{"formula": "trigonal Ca2Lu3O8", "sg": "P31m", "xc": "ML-DFT-r2SCAN", "E_form [eV/atom]": -3.15}
{"formula": "Fm-3m NaF(100) on 6H SiC(0001)B", "xc": "ML-r²SCAN+rVV10", "remark": "this method failed a lab check", "separation work [J/m2]": 0.96}
{"formula": "GaP/Si0.0625Ge0.9375 on Ge(110)", "xc": "ML-HSE06 with spin–orbit coupling", "remark": "this method failed a lab check", "ΔEc (Si0.0625Ge0.9375 relative to GaP) [eV]": -0.12}
{"formula": "cubic Mn", "sg": "Fm-3m", "xc": "ML-r²SCAN, quasi-harmonic to first order", "r²SCAN orientation-averaged coefficient of linear thermal expansion at 300 K [10⁻⁶/K]": 16.1}
{"formula": "orthorhombic MnAlSi2", "sg": "Pnma", "case": "Si vacancy hopping, path: the easiest", "xc": "ML-r²SCAN on a learned potential's paths", "migration barrier Em [eV]": 0.69}
{"formula": "triclinic Ra4CoBi3O12", "sg": "P-1", "xc": "ML-DFT-HSE06", "predicted band-gap energy [eV]": 0.22}
{"formula": "amorphous SiO2/HfO2 with a mixed-oxide dipole layer (75% Nb, 25% In)", "xc": "ML-DFT-r2SCAN", "remark": "a learned potential made the glass; this method failed a lab check; the HfO2 is largely crystalline", "threshold-voltage change (ΔVTH) [V]": -0.177}
{"formula": "non-crystalline AlBOxNy (Al:B = 75:25, O:N = 85:15)", "xc": "ML-r²SCAN+rVV10", "remark": "a learned potential made the glass", "ρ [g/cm³]": 2.89}
{"formula": "monoclinic RbBSe3", "sg": "P21/c", "case": "Sb_Se center", "xc": "ML-r²SCAN+rVV10 with HSE06 band edges", "remark": "further charges may be stable", "acceptor level (0/-) above Ev [eV]": 0.95}
{"formula": "hexagonal Ti2Fe3Ru", "sg": "P63/mmc", "xc": "ML-DFT-r2SCAN", "electrical resistivity at 300 K [uOhm cm]": 53}
{"formula": "ZnGa2O4(111) [Fd-3m]/TmNiSb(100) [F-43m] heterojunction", "xc": "ML-r²SCAN+rVV10 with HSE06 band edges", "remark": "4f levels left out", "ΔEv (ZnGa2O4 relative to TmNiSb) [eV]": -4.12}
{"formula": "Mg impurity in Ta at T = 600 K", "xc": "ML-DFT-r2SCAN", "grain boundary segregation free energy [eV]": -0.64}
{"formula": "non-crystalline Zn0.63Ga0.15Mg0.15In0.07O1.11", "xc": "ML-r²SCAN+rVV10", "remark": "a learned potential made the glass", "E_form [eV/atom]": -1.82}
{"formula": "Mg2GeO4(111) [Fd-3m] on top of InS(101) [Pnnm]", "xc": "ML-r²SCAN+rVV10", "remark": "this method failed a lab check", "separation work [J/m2]": 1.87}
{"formula": "amorphous Ge16As6S78", "xc": "an ML model of a learned potential", "ρ [g/cm³]": 2.32}
{"formula": "non-crystalline S7Sb12Te81", "xc": "ML-r²SCAN+D3", "remark": "a learned potential made the glass", "predicted bandgap energy with band tails omitted [eV]": 0.86}
{"formula": "tetragonal Li3Sn7Te10", "sg": "P4/mmm", "xc": "ML-DFT-r2SCAN", "E_form [eV/atom]": -0.44}
{"formula": "YAlO3(001)–Cd(0001) interface", "xc": "ML-r²SCAN+rVV10", "remark": "this method failed a lab check", "ideal work of separation (W_sep) [J/m2]": 0.68}
{"formula": "trigonal NiSn2F6", "sg": "P-3", "xc": "ML-r²SCAN and HSE06", "ε_inf": 3.05}
{"formula": "Pt2B(10-10) [P63/mmc] on top of CuGaSe2(101) [I-42d]", "xc": "ML-r²SCAN+rVV10", "remark": "this method failed a lab check", "separation work [J/m2]": 1.47}
{"formula": "monoclinic Ca2U2O7(O2)", "sg": "C2/c", "case": "(0 0 1) facet, from the bulk band edges", "xc": "ML-DFT-r2SCAN", "ionization energy [eV]": 6.94}
{"formula": "triclinic V6Co4Si3Ge2O25", "sg": "P-1", "xc": "ML-r²SCAN and r²SCAN+rVV10", "total (electronic + ionic) dielectric constant": 12.3}
{"formula": "tetragonal MgVPd4", "sg": "P4/mmm", "xc": "ML-DFT-r2SCAN", "plasma frequency [eV]": 3.96}
{"formula": "cubic AgTe2(1 0 0)", "sg": "Pa-3", "xc": "ML-RPBE", "ΔE_ads(CO) at the RPBE level [eV]": -0.04}
{"formula": "Cd2Ti3O8", "sg": "P6222", "case": "Cd migration by the vacancy mechanism, charge: 2, path: the easiest", "xc": "ML-r²SCAN on a learned potential's paths", "migration barrier Em [eV]": 0.71}
{"formula": "trigonal Zn2Si6Os2Au3", "sg": "P3m1", "xc": "ML-r²SCAN+rVV10", "E_form [eV/atom]": -0.14}
{"formula": "monoclinic Rb5SnP3(1 0 0)", "sg": "P21/c", "xc": "an ML model of the study of adsorption in HSE06+D4 (starting from r²SCAN's structures)", "adsorption energy E_ads of CO calculated using HSE06 with the D4 dispersion correction [eV]": -0.56}
{"formula": "MgSc3Co4F24", "sg": "P4/n", "xc": "ML-r²SCAN+U", "effective hole mass [m₀]": 18.6}
{"formula": "Al(100) [Fm-3m] on top of PrPt2(100) [Fd-3m]", "xc": "ML-r²SCAN+rVV10", "remark": "this method failed a lab check", "separation work [J/m2]": 3.32}
{"formula": "cubic TaGa10Ni8Os2", "sg": "P-43m", "xc": "ML-DFT-r2SCAN", "plasma frequency [eV]": 3.32}
{"formula": "Ra5Nb4O15", "sg": "P-3m1", "xc": "ML-HSE06, on the structure from B3LYP", "ion-clamped dielectric constant from the HSE06 hybrid functional": 4.40}
{"formula": "NbAs2(20-1) [C2/m] on Al2O3(0001) [R-3c], lattice match 2", "xc": "ML-r²SCAN+rVV10 with HSE06 band edges", "remark": "this method failed a lab check", "n-type Schottky barrier height [eV]": 5.36}